Surrogate-model predictions

polar orthorhombic HfO2, Sr_Hf-Cu_i complex | ML-HSE06 | binding energy associated with Sr_Hf(-2) + Cu_i(+2) → Sr_Hf–Cu_i(0): 1.01 eV
4H-SiC (P63mc), C on Si's site next to vanadium (V, which isn't a vacancy) on C's site | estimated HSE06 hybrid DFT | Eb for (C_Si–vanadium_C) (q = -1) formed from C_Si (q = 0) + vanadium_C (q = -1) (energy cost of separating the pair): 2.16 eV